SrHCl3 (P21/c)
functional: ML-DFT-r2SCAN
effective mass of holes: 4.7 m₀